Machine-learning estimates, not calculations

formula  space group  system  functional  remark  (+1/0) thermodynamic transition level below the conduction band edge [eV]
diamond cubic silicon  No. 227  (Na_i–Co_i) defect complex  ML-predicted HSE  shallow levels aren't counted  0.12